- germanium(IV) sulfide (P6_3mc): ML-r2SCAN+rVV10 shear modulus 24.8 GPa
- Cd2Pt2W3MoS16 (Cmm2): ML-r2SCAN+rVV10 bulk elastic modulus 18.2 GPa
- glassy hafnium zirconium magnesium strontium oxynitride (Zr/(Hf+Zr+Mg+Sr) = 0.34, Mg/(Hf+Zr+Mg+Sr) = 0.12, Sr/(Hf+Zr+Mg+Sr) = 0.08, N/(N+O) = 0.07): ML-r2SCAN with HSE06's shift (remark: a learned potential made the glass; this method failed a lab check) predicted band gap energy by the Tauc method 4.38 eV
- La3Mn2Ni7 intermetallic (R-3m): ML-r2SCAN shear modulus 38.2 GPa
- Ag (110)/ML SnSe: ML-r2SCAN+rVV10 with HSE06 band edges (remark: this method failed a lab check) n-type Schottky barrier 0.58 eV
- Co2Hf2GeTe (I-42d): ML-HSE06 predicted bandgap 1.65 eV
- CdS (110) (F-43m)/Ca3VN3 (100) (Cmcm) stack: ML-r2SCAN+rVV10 with HSE06 band edges valence band offset ΔEv (positive if lower in Ca3VN3) -1.52 eV
- interface between Ca0.6La0.4O1.2 and InGaAs2: ML-r2SCAN with hybrid band edges (remark: a learned potential made the glass; this method failed a lab check) conduction band offset ΔEc (positive if lower in InGaAs2) 2.42 eV
- BiLa4Sb2Te (P2/m): ML-r2SCAN+rVV10 (remark: without LO-TO splitting) highest-frequency Γ mode without LO–TO splitting 150 1/cm
- EuGaO4 (Cmmm), (112) surface: ML-r2SCAN vacuum work function 6.14 eV
- zirconium cobalt germanide ZrCo3Ge2 (P6_3/mmc), (11-23) surface: ML-RPBE RPBE adsorption energy of O -1.22 eV
- RbBr (110) (Fm-3m)/Ba2ZrS4 (001) (I4/mmm) stack: ML-r2SCAN+rVV10 with HSE06 band edges valence band offset ΔEv (positive if lower in Ba2ZrS4) -1.91 eV
- Y2Si2O7 (110) (thortveitite structure)–Pb (001) interface: ML-r2SCAN+rVV10 (remark: this method failed a lab check) interface separation energy 0.42 J/m2
- Y0.5Bi0.5ScO3/K0.5Na0.5NbO3 on BaHf0.5Sn0.5O3(001): an ML model of a dielectric-dependent hybrid + SOC (remark: this method failed a lab check) valence band offset ΔEv (positive if lower in K0.5Na0.5NbO3) 0.32 eV
- sodium calcium chromium oxide Na4CaCr3O12 (Ia-3): ML-r2SCAN direction-averaged phonon thermal conductivity of the isotopically pure crystal at room temperature from the Boltzmann transport equation with r2SCAN 1.06 W/(m·K)
- RuP2 (010) (Pnnm) on top of Ta2N (10-10) (P-31m): ML-r2SCAN+rVV10 (remark: this method failed a lab check) work of separation per unit area 3.28 J/m2